# Neural-network predictions

amorphous Bi0.88N0.12 (2.444 g/cm3) by ML-r²SCAN+rVV10 (remark: a learned potential made the glass) → Young's modulus 43.0 GPa
amorphous Ga0.12Sb0.42Te0.18Se0.28 by ML-r²SCAN+rVV10 (remark: a learned potential made the glass) → Young's modulus 25.7 GPa
amorphous Al56Hf22Sc22 oxide by ML-r²SCAN+rVV10 (remark: a learned potential made the glass) → Young's modulus 148 GPa
amorphous Si65Ca26Ti9 oxynitride with 18% N by ML-r²SCAN+rVV10 (remark: a learned potential made the glass) → Young's modulus 89 GPa
amorphous As48Si52 by ML-r²SCAN+rVV10 (remark: a learned potential made the glass) → Young's modulus 64 GPa
amorphous W0.14Ge0.2Sb0.18S0.48 by ML-r²SCAN+rVV10 (remark: a learned potential made the glass) → Young's modulus 32.4 GPa
amorphous Sn0.2Ge0.44Te0.08Se0.28 by ML-r²SCAN+rVV10 (remark: a learned potential made the glass) → Young's modulus 40.0 GPa
amorphous Sb0.29B0.22Te0.49 by ML-r²SCAN+rVV10 (remark: a learned potential made the glass) → Young's modulus 24.8 GPa
amorphous Zn0.43Zr0.25Si0.22Ti0.1O1.57 by ML-r²SCAN+rVV10 (remark: a learned potential made the glass) → Young's modulus 100 GPa
amorphous Ge0.17As0.44Te0.39 by ML-r²SCAN+rVV10 (remark: a learned potential made the glass) → Young's modulus 23.4 GPa
amorphous Si0.5Ta0.21Ca0.17B0.12O1.875 by ML-r²SCAN+rVV10 (remark: a learned potential made the glass) → Young's modulus 64 GPa
amorphous Ge0.14As0.8Sb0.06 by ML-r²SCAN+rVV10 (remark: a learned potential made the glass) → Young's modulus 32.9 GPa
amorphous Al43N41Si16 at 2.572 g/cm³ by ML-r²SCAN+rVV10 (remark: a learned potential made the glass) → Young's modulus 239 GPa
amorphous Ge0.43Se0.14S0.43 by ML-r²SCAN+rVV10 (remark: a learned potential made the glass) → Young's modulus 26.7 GPa
amorphous Sn0.36Al0.27Ga0.19In0.18O1.68 by ML-r²SCAN+rVV10 (remark: a learned potential made the glass) → Young's modulus 131 GPa
amorphous Fe0.69Ti0.17Mo0.09N0.05 by ML-DFT (r2SCAN) (remark: a learned potential made the glass; the modulus is about 15% above a fully relaxed glass's) → Young's modulus 136 GPa
amorphous Hf0.7Lu0.19Ga0.11O1.85 by ML-r²SCAN+rVV10 (remark: a learned potential made the glass) → Young's modulus 139 GPa
amorphous Al0.43Hf0.33Sr0.24O1.545 by ML-r²SCAN+rVV10 (remark: a learned potential made the glass) → Young's modulus 106 GPa
amorphous Pb0.53Bi0.33Ba0.14O1.165 by ML-r²SCAN+rVV10 (remark: a learned potential made the glass) → Young's modulus 29.8 GPa
amorphous Si72Fe28 oxide by ML-r²SCAN+rVV10 (remark: a learned potential made the glass) → Young's modulus 62 GPa
amorphous Co67Hf33 oxide by ML-r²SCAN+rVV10 (remark: a learned potential made the glass) → Young's modulus 120 GPa
amorphous Hf0.96La0.04O1.98 by ML-r²SCAN+rVV10 (remark: a learned potential made the glass) → Young's modulus 147 GPa
amorphous Zr60Hf23Y17 oxynitride with 47% N by ML-r²SCAN+rVV10 (remark: a learned potential made the glass) → Young's modulus 143 GPa
amorphous BYOxNy (B:Y = 84:16, O:N = 74:26) by ML-r²SCAN+rVV10 (remark: a learned potential made the glass) → Young's modulus 76 GPa
amorphous Si–B (45 at.% Si and 55 at.% B, 1.956 g/cm3) by ML-r²SCAN+rVV10 (remark: a learned potential made the glass) → Young's modulus 116 GPa
amorphous Zr0.61La0.31Hf0.08O1.845 by ML-r²SCAN+rVV10 (remark: a learned potential made the glass) → Young's modulus 116 GPa
amorphous Ta0.79Si0.21O2.395 by ML-r²SCAN+rVV10 (remark: a learned potential made the glass) → Young's modulus 84 GPa
amorphous Te37Pb32Bi31 oxide by ML-r²SCAN+rVV10 (remark: a learned potential made the glass) → Young's modulus 32.6 GPa
amorphous Al43Si38La19 oxide by ML-r²SCAN+rVV10 (remark: a learned potential made the glass) → Young's modulus 89 GPa
amorphous Al75Hf25 oxide by ML-r²SCAN+rVV10 (remark: a learned potential made the glass) → Young's modulus 157 GPa
amorphous Si64Ba36 oxynitride with 21% N by ML-r²SCAN+rVV10 (remark: a learned potential made the glass) → Young's modulus 67 GPa
amorphous Sn0.6Zr0.15Al0.13In0.12O1.875 by ML-r²SCAN+rVV10 (remark: a learned potential made the glass) → Young's modulus 132 GPa